# ML estimates for possibly hypothetical materials (not calculations)

According to ML-r2SCAN+rVV10, orthorhombic LaBO3(011) with a TaN(10-11) [P-62m] overlayer (remark: this method failed a lab check) has a work per unit area to separate the interface into two free surfaces of 1.28 J m⁻².